Surrogate-model predictions (not calculations).

ML-r²SCAN with hybrid band edges predicts that a film of a-AlO1.09N0.27 on InP (remark: a learned potential made the glass; this method failed a lab check) has a conduction band offset (Al1O1.09N0.27 minus InP) of 2.55 eV.
ML-r²SCAN with hybrid band edges gives a film of a-LaYO3 on GaN (remark: a learned potential made the glass; this method failed a lab check) a conduction band offset (LaYO3 minus GaN) of 1.59 eV.